Machine-learning estimates, not calculations

With ML-predicted HSE06, we obtain for a Cd_Hf substitution beside B in place of one Hf atom in monoclinic HfO2 (P21/c) a binding energy (positive if they attract) (between neutral defects) of 1.32 eV. With estimated r2SCAN, we obtain for the +2 state of diffusing Mg interstitials in SiC (P63mc) (4H) a kinetic barrier to long-range diffusion of 2.39 eV.